Output of a DFT surrogate for known or invented materials.

Q: What does an ML model of the study of a defect (r2SCAN, against HSE06's band edges) give for F$_{i}$ in As1 Mg2 N3 (space group Cmc2$_1$, no. 36) (remark: further charges may be stable)?
A: The defect's formation energy in mid-gap, under the growth that favours it is 3.81 eV.

Task: estimate the ML-r2SCAN+rVV10 with HSE06 band edges result for a film of monoclinic NbSb$_2$(001) on β-In$_2$S$_3$(001) (remark: this method failed a lab check).
Answer: electron barrier 0.02 eV

Q: What does ML-r2SCAN give for the (110) surface of Al1 Cr1 Mn1 Ti1 (space group F$\bar{4}$3m, no. 216)?
A: The surface energy is 2.04 J/m².

Q: What does ML-r2SCAN+rVV10 with HSE06 band edges give for Fddd TiSi2(111) on I-42d ZnSiAs2(100) (remark: this method failed a lab check)?
A: The electron barrier is 1.12 eV.

Q: What does ML-r2SCAN give for a dilute Mo solute in W (space group Im-3m)?
A: The heat of solution from its element is -0.11 eV.

Task: estimate the ML-r2SCAN result for the (120) surface of cation-ordered orthorhombic ZnTiN$_2$.
Answer: surface energy 1.79 J/m²

Q: What does ML-r2SCAN give for H4 Hg1 Rb2 (space group Fddd, no. 70)?
A: The electronic permittivity is 2.95.

Q: What does ML-r2SCAN+rVV10 give for KAgSe2 (space group Pmmm)?
A: The plasma frequency is 2.68 eV.

Task: estimate the ML-HSE06 result for the (110) surface of Mg4 S7 Te1 Zn4 (space group C2/c, no. 15) (from the bulk band edges).
Answer: ionization energy 6.42 eV

Task: estimate the ML-r2SCAN+rVV10 result for Cs1 Er1 S3 Zn1 (space group Cmcm, no. 63).
Answer: mean lattice thermal conductivity with one isotope of each element at 300 K by the Boltzmann equation in r2SCAN 2.37 W/(m K)

Task: estimate the ML-r2SCAN result for As1 Ge1 Mg1 P1 (space group I2$_1$2$_1$2$_1$, no. 24).
Answer: electronic permittivity by r2SCAN 9.0

Q: What does ML-r2SCAN+rVV10 with HSE06 band edges give for Pnnm InS(010) on Fm-3m Na2S(111)?
A: The valence offset (film less substrate) is -1.25 eV.